Machine-learning estimates, not calculations

HfO2 [Pca21], Ca on Hf's site next to Ta on Hf's site by surrogate DFT-HSE06 => binding energy E_b for Ca_Hf (q = -2) + Ta_Hf (q = -2) -> (Ca_Hf-Ta_Hf) (q = -4) (isolated defects minus complex) -0.32 eV
zinc-blende SiC, Li-Be pair (Li_i–Be_Si) by ML-predicted DFT-HSE06 => binding energy E_b for neutral defects (isolated defects minus complex) 2.98 eV